# ML estimates (not first-principles results)

Calculations on a Dy(Hf) center in RbHfF5 [Cmce, #64] (growth conditions most conducive to defect formation) with ML-r²SCAN with HSE06 band edges (remark: further charges may be stable) yield a defect formation enthalpy with the Fermi energy at midgap of -0.95 eV.

Calculations on a Sn(Bi) center in Bi2Si2O7 [C2/m, #12] (growth conditions most conducive to defect formation) with ML-r²SCAN with HSE06 band edges (remark: further charges may be stable) yield a defect formation enthalpy with the Fermi energy at midgap of 0.53 eV.

Calculations on a Mg(i) center in Sr2P2S6 [P21/c, #14] (growth conditions most conducive to defect formation) with ML-r²SCAN+rVV10 with HSE06 band edges (remark: further charges may be stable) yield a defect formation enthalpy with the Fermi energy at midgap of 2.35 eV.

Calculations on a S(As) center in PdAs2 [P21/c, #14] (growth conditions most conducive to defect formation) with ML-r²SCAN with HSE06 band edges (remark: further charges may be stable) yield a defect formation enthalpy with the Fermi energy at midgap of 0.31 eV.

Calculations on a La(Mg) center in spinel MgFe2O4 (growth conditions most conducive to defect formation) with ML-r²SCAN with HSE06 band edges (remark: further charges may be stable) yield a defect formation enthalpy with the Fermi energy at midgap of 1.24 eV.

Calculations on Bi on Se's site in Mg2Cd3Se5 [I-4m2] with an ML model of the study of a defect (r²SCAN+rVV10, against HSE06's band edges, with one trapped carrier's self-interaction removed) (remark: further charges may be stable) yield a ΔE_f of the defect at midgap under optimal growth conditions for its formation of 1.70 eV.

Calculations on a Mn(Ga) center in Ga2SbP [I-42d, #122] with an ML model of the study of a defect (r²SCAN+rVV10, against HSE06's band edges) (remark: further charges may be stable) yield a ΔE_f of the defect at midgap under optimal growth conditions for its formation of 0.50 eV.

Calculations on Ge on B's site in B2O3 [Cmc21] (in the growth that favours it most) with ML-r²SCAN with HSE06 band edges (remark: further charges may be stable) yield a defect formation enthalpy with the Fermi energy at midgap of 3.29 eV.

Calculations on a Tm(Sr) center in SrAgP [P63/mmc, #194] (growth conditions most conducive to defect formation) with ML-r²SCAN with HSE06 band edges (remark: further charges may be stable) yield a defect formation enthalpy with the Fermi energy at midgap of 1.39 eV.

With ML-r²SCAN+rVV10 with HSE06 band edges, we obtain for a Va(Bi) center in Tl4InBi3Au8S12 [P3, #143] (growth conditions most conducive to defect formation) (remark: further charges may be stable) a defect formation enthalpy with the Fermi energy at midgap of 1.16 eV.

With ML-r²SCAN+rVV10 with HSE06 band edges, we obtain for a Cs(Mg) center in Cs3RbMg4Bi4Se12 [P-1, #2] (growth conditions most conducive to defect formation) (remark: further charges may be stable) a defect formation enthalpy with the Fermi energy at midgap of 1.43 eV.

Calculations on a Fe(Se) center in BaSrSn2Se4 [P2, #3] with an ML model of the study of a defect (r²SCAN+rVV10, against HSE06's band edges, with one trapped carrier's self-interaction removed) (remark: further charges may be stable) yield a ΔE_f of the defect at midgap under optimal growth conditions for its formation of 2.41 eV.

Calculations on a Ge(Te) center in MgCd3Te4 [Amm2, #38] with an ML model of the study of a defect (r²SCAN+rVV10, against HSE06's band edges, with one trapped carrier's self-interaction removed) (remark: further charges may be stable) yield a ΔE_f of the defect at midgap under optimal growth conditions for its formation of 2.12 eV.

Calculations on Yb on Pb's site in PbS2 [P21/c] (in the growth that favours it most) with ML-r²SCAN+rVV10 with HSE06 band edges (remark: further charges may be stable) yield a defect formation enthalpy with the Fermi energy at midgap of 0.46 eV.

Calculations on a Si(Ga) center in Na3Ca3GaP4 [P63mc, #186] with an ML model of the study of a defect (r²SCAN, against HSE06's band edges, with one trapped carrier's self-interaction removed) (remark: further charges may be stable) yield a ΔE_f of the defect at midgap under optimal growth conditions for its formation of 0.29 eV.

With an ML model of the study of a defect (r²SCAN, against HSE06's band edges), we obtain for a C(O) center in ZnO [F-43m, #216] (remark: further charges may be stable) a ΔE_f of the defect at midgap under optimal growth conditions for its formation of 4.17 eV.